formula & symmetry & theory & electron m* (∥ c) [m_0] \\
\hline
trigonal CaY2O6 & #162 & ML-DFT (r2SCAN) & 3.6 \\